crystal & symmetry & method & birefringence value (Δn) at λ = 589 nm \\
\hline
K$_3$Cu$_2$P$_2$Cl$_5$ & I4/mmm & ML-r2SCAN+U+rVV10 shifted to the HSE06 gap & 0.42 \\
Rb4Cu2BiAs & Amm2 & ML-r2SCAN+rVV10 shifted to the HSE06 gap & 0.98 \\
Na$_2$ZnSi$_2$O$_6$ & Fdd2 & ML-r2SCAN shifted to the HSE06 gap with spin–orbit coupling & 0.0114 \\
CsRbGaCl$_5$ & I4mm & ML-r2SCAN+rVV10 shifted to the HSE06 gap & 0.0093 \\
SnGeBi$_4$S$_8$ & Pna2$_1$ & ML-r2SCAN shifted to the HSE06 gap with spin–orbit coupling & 0.47 \\
Sb$_2$S$_3$ (antimony(III) sulfide) & P$\bar{1}$ & ML-r2SCAN+rVV10 shifted to the HSE06 gap & 0.27 \\
Ca$_8$ZnCd$_3$As$_8$ & P$\bar{3}$1c & ML-r2SCAN shifted to the HSE06 gap & 0.133 \\
C$_{11}$H$_9$Cl$_2$N$_3$O$_4$ & P$\bar{1}$ & ML-r2SCAN+rVV10 shifted to the HSE06 gap & 0.57 \\
SrMoSbO6 & P312 & ML-r2SCAN+U shifted to the HSE06 gap & 0.246 \\
KMgVCl6 & C2 & ML-r2SCAN+U+rVV10 shifted to the HSE06 gap & 0.037 \\
BaB$_2$Se$_4$ & Cccm & ML-r2SCAN shifted to the HSE06 gap & 0.175 \\
C$_8$H$_7$BrO$_4$ & P2$_1$/c & ML-r2SCAN+rVV10 shifted to the HSE06 gap & 0.49 \\